# Machine-learning estimates for known or invented materials (not simulated directly)

Compound & Symmetry & Case & Theory & Result \\
\hline
rhombohedral AgBiP2Se6 & R-3, no. 148 & - & ML-r²SCAN+rVV10 & hole mass (along c) 1.8 m_e \\
orthorhombic RaHfO3 & Pnma, no. 62 & at 300 K & ML-r²SCAN & heat capacity weighted anharmonic linewidth percent of frequency 2.4 \\
monoclinic Sn3CuRhO6 & C2/c, no. 15 & (11-1) surface, from the bulk band edges & ML-HSE06 & electron affinity 3.6 eV \\
orthorhombic CaCu2O4 & Pbcn, no. 60 & - & ML-r²SCAN+U & largest atomic moment 0.7 μB \\
monoclinic PdV2O6 & C2/c, no. 15 & - & ML-r²SCAN & mean sound speed 2.5 km/s \\
tetragonal MnCoSi & P4/nmm, no. 129 & - & ML-r²SCAN & permittivity at 633 nm (ε2) 25 \\
trigonal Sc3PaInSiSe9 & P31m, no. 157 & - & ML-r²SCAN+rVV10 & predicted band gap with spin-orbit coupling 0.2 eV \\
triclinic Si9H13N5S3 & P-1, no. 2 & - & ML-r²SCAN + SOC & valence spin splitting coefficient α 0.000 eV Å \\
rhombohedral GaSiTe & R-3m, no. 166 & - & ML-r²SCAN+rVV10 and r²SCAN & hole polaron mass 0.24 m_e \\
tetragonal CaCr2Al10 & P4/nmm, no. 129 & - & ML-r²SCAN & largest spin moment within a sphere 2.7 μB \\
orthorhombic Sc3Ag2Te2 & Cmmm, no. 65 & - & ML-r²SCAN & resistivity times mean free path along worst axis 42 ×10⁻¹⁶ Ω m² \\
Sc3Au4Sn4 & Immm & - & ML-r²SCAN & least unscreened plasma energy over polarisations 2.0 eV \\